Estimates for ideal, clean interfaces

ML-r2SCAN+rVV10 gives a film of Rh(100) on Sb₂Se₃(100) (remark: this method failed a lab check: work of separation) a work of separation W_sep of 2.48 J/m².
ML-r2SCAN+rVV10 predicts that the Hf(0001)–CoSi(110) (FeSi type) interface (remark: this method has passed no lab check, and failed one on pairs that react) has a work of separation W_sep of 3.91 J/m².
ML-r2SCAN+rVV10 predicts that a film of Ti₃Se₄(101̄0) on Co₂MnGa(110) has a work of separation W_sep of 1.88 J/m².
ML-r2SCAN+rVV10 predicts that a film of In(001) on cubic GaN(110) (remark: this method failed a lab check: work of separation) has a work of separation W_sep of 1.35 J/m².
ML-r2SCAN+rVV10 gives a film of ScPt₃(111) on V₃Si(111) a work of separation W_sep of 4.23 J/m².
ML-r2SCAN+rVV10 predicts that a film of YMg(111) on Ta(100) has a work of separation W_sep of 2.57 J/m².
ML-r2SCAN+rVV10 gives a film of LaSn₃(100) on ZrC(100) a work of separation W_sep of 2.22 J/m².
ML-r2SCAN+rVV10 gives a film of Hf₂Si(101) on CaGa₂As₂(101̄4) (remark: this method failed a lab check: work of separation) a work of separation W_sep of 1.97 J/m².
ML-r2SCAN+rVV10 predicts that a film of LaCu₂(0001) on FeNi₃(111) has a work of separation W_sep of 3.45 J/m².
ML-r2SCAN+rVV10 predicts that a film of cubic HfO₂(111) on TiO₂(110) [P4₂/mnm] has a work of separation W_sep of 0.61 J/m².
ML-r2SCAN+rVV10 gives a film of PtSi(011) on MoSi₂(101) a work of separation W_sep of 2.66 J/m².
ML-r2SCAN+rVV10 predicts that a film of ThIr₅(101̄0) on Te₃SeO₈(001) (remark: this method failed a lab check: work of separation) has a work of separation W_sep of 2.04 J/m².
ML-r2SCAN+rVV10 gives a film of Sc₃InN(110) on B₆As(101̄1) (remark: this method failed a lab check: work of separation) a work of separation W_sep of 3.14 J/m².
ML-r2SCAN+rVV10 gives a film of TmTl(111) on Cu₂O(111) (remark: this method failed a lab check: work of separation) a work of separation W_sep of 2.78 J/m².
ML-r2SCAN+rVV10 gives a film of ZnAl₂O₄(110) on PbTe(110) a work of separation W_sep of 0.67 J/m².
ML-r2SCAN+rVV10 predicts that a film of Cu(111) on Ca₂AsI(101̄4) (remark: this method failed a lab check: work of separation) has a work of separation W_sep of 1.18 J/m².
ML-r2SCAN+rVV10 predicts that a film of TiRe(110) on InAs(100) (remark: this method failed a lab check: work of separation) has a work of separation W_sep of 3.17 J/m².
ML-r2SCAN+rVV10 predicts that a film of Ag(100) on hexagonal La(0001) has a work of separation W_sep of 2.08 J/m².
ML-r2SCAN+rVV10 gives a film of Au(100) on AgScO₂(011̄2) (remark: this method failed a lab check: work of separation) a work of separation W_sep of 1.08 J/m².
ML-r2SCAN+rVV10 predicts that a film of V₃Ge(111) on NaErS₂(0001) (remark: this method failed a lab check: work of separation) has a work of separation W_sep of 1.27 J/m².
ML-r2SCAN+rVV10 predicts that a film of Co₂MnGe(110) on Sr₂Ta₂O₇(010) (remark: this method failed a lab check: work of separation) has a work of separation W_sep of 1.14 J/m².
ML-r2SCAN+rVV10 gives Pmmn Cu3Sn(100) on I-42m V3S(101) a work of separation W_sep of 2.59 J/m².
ML-r2SCAN+rVV10 predicts that R-3c NaNO3(10-11) on Fm-3m ZrO2(110) has a work of separation W_sep of 0.74 J/m².
ML-r2SCAN+rVV10 gives a film of YbSi₂(112̄1) on Cr₃C(010) a work of separation W_sep of 4.84 J/m².
ML-r2SCAN+rVV10 predicts that a film of LaBi(100) on PdHg(101) has a work of separation W_sep of 1.38 J/m².
ML-r2SCAN+rVV10 gives F-43m ZnS(110) on C2/m AlNbO4(110) a work of separation W_sep of 0.63 J/m².
ML-r2SCAN+rVV10 gives P-6m2 MoC(10-10) on Ia-3 Dy2O3(110) (remark: this method failed a lab check: work of separation) a work of separation W_sep of 1.35 J/m².
ML-r2SCAN+rVV10 gives a film of PtSn₂(110) on KMgH₃(110) (remark: this method failed a lab check: work of separation) a work of separation W_sep of 0.73 J/m².
ML-r2SCAN+rVV10 gives a film of BaMg₂P₂(0001) on hexagonal Si₃N₄(101̄0) a work of separation W_sep of 2.29 J/m².
ML-r2SCAN+rVV10 predicts that P6/mmm TaB2(10-11) on P-3m1 SrMg2Bi2(0001) (remark: this method failed a lab check: work of separation) has a work of separation W_sep of 1.33 J/m².
ML-r2SCAN+rVV10 gives a film of ScAlCO(101̄1) on PtP₂(100) a work of separation W_sep of 1.94 J/m².
ML-r2SCAN+rVV10 predicts that a film of Co₂B(211) on Ni₂Si(100) has a work of separation W_sep of 4.55 J/m².